# A fitted model's guesses for real and hypothetical materials

Hf₂RhIr₅ in No. 55 | ML-DFT-r2SCAN | reflectance (650 nm): 57.6 %
WNiC2 in P63/mmc | ML-DFT-r2SCAN | reflectance (650 nm): 48.4 %
HfCu₄Si₂ in No. 2 | ML-DFT-r2SCAN | reflectance (650 nm): 53.0 %
BaRhIrRu in R3m | ML-DFT-r2SCAN | reflectance (650 nm): 57.5 %